# Values estimated by a neural network for real and hypothetical materials (not calculations)

| crystal | symmetry | system | method | remark | result |
|---|---|---|---|---|---|
| melt-quenched amorphous Si19.1Ta11.5Al5.4O41.6N22.4 | - | - | an ML model of a learned potential | - | volumetric mass density 4.6 g/cm³ |
| AuZn/β-Ga2O3(001) Schottky contact | - | - | ML-r²SCAN with HSE06 band edges | this method failed a lab check | ΦBn 0.9 eV |
| melt-quenched amorphous GeAsSbS (atomic ratio Ge:As:Sb:S = 13:14:33:40) | - | - | ML-r²SCAN+rVV10 | a learned potential made the glass | volumetric mass density 4.4 g/cm³ |
| In0.4375Ga0.5625As/AlSb on InP(001) | - | - | ML-HSE06 + spin-orbit coupling | this method failed a lab check | valence band offset ΔEv (positive if lower in AlSb) -0.4 eV |
| K2Ag2NpS4(021) slab | C2/m, no. 12 | from the bulk band edges | ML-HSE06 | - | ionization potential (IP) 4.8 eV |
| melt-quenched amorphous SiNOH (atomic ratio Si:N:O:H = 76:17:2:5, 1.530 g/cc) | - | - | ML-r²SCAN+rVV10 | a learned potential made the glass | modulus of elasticity in tension 48 GPa |
| a-Hf0.6Y0.4O1.54N0.17/GaN heterojunction | - | - | ML-r²SCAN with hybrid band edges | a learned potential made the glass; this method failed a lab check | conduction band offset ΔEc (positive if lower in GaN) 1.5 eV |
| TaZr2B6(10-11) slab | P6/mmm, no. 191 | - | ML-r2SCAN | - | work function 4.0 eV |
| DyZn2Se3 | P-3m1, no. 164 | - | ML-r²SCAN+rVV10 | - | shear modulus of elasticity 24 GPa |
| TaIr4S4Cl5 | P-1, no. 2 | - | ML-r²SCAN+rVV10 | - | effective mass (holes) 3.0 m0 |
| VPd6Zn5(131) slab | Cmmm, no. 65 | - | ML-r2SCAN | - | E_surf 1.5 J/m² |
| WN/InGaP2(001) Schottky contact | - | - | ML-r2SCAN | - | interface energy E_int -1.1 J/m² |
| Sr3AlSn2(201) slab | Pnma, no. 62 | - | ML-RPBE | - | energy of hydrogen adsorption with the revised Perdew–Burke–Ernzerhof (RPBE) functional -0.6 eV |
| MgAg3 | P6_3/mmc, no. 194 | silver–magnesium anti-site defect pair, charge: 0 | ML-r2SCAN | - | formation energy of a close antisite pair 0.4 eV |
| Ca3LaMgTiSe7(130) slab | Pnma, no. 62 | from the bulk band edges | ML-HSE06 | - | ionization potential (IP) 4.7 eV |
| Fm-3m Ni(100) on P42/mnm SnO2(100) | - | - | ML-r²SCAN+rVV10 with HSE06 band edges | this method failed a lab check | ΦBn -0.2 eV |
| MgCd2ZnTe4 | I-42m, no. 121 | - | ML-r²SCAN+rVV10 | - | B0 43 GPa |
| Bi(0001) on Si-ended La2SiO5(010) (X1 oxyorthosilicate structure) | - | - | ML-r²SCAN+rVV10 with HSE06 band edges | - | ΦBn 2.6 eV |
| Ti5ZrN6(10-1) slab | C2/m, no. 12 | - | ML-RPBE | - | energy of chlorine adsorption with the revised Perdew–Burke–Ernzerhof (RPBE) functional -1.8 eV |
| Zr3CdO(113) slab | Cmcm, no. 63 | - | ML-r2SCAN | - | work function 3.7 eV |
| Tb2Ag5Ge | Cmcm, no. 63 | - | ML-r2SCAN | - | B0 87 GPa |
| nickel bromide (NiBr2) | R-3m, no. 166 | (0001) slab, from the bulk band edges | ML-r²SCAN+U+rVV10 | - | ionization potential (IP) 7.0 eV |
| AgC5S8 | C2, no. 5 | - | ML-r²SCAN+rVV10 | - | formation energy per atom 0.2 eV atom⁻¹ |
| a-SrZrTi (atomic ratio Sr:Zr:Ti = 53:25:22) | - | - | ML-r2SCAN | a learned potential made the glass | volumetric mass density 3.6 g/cm³ |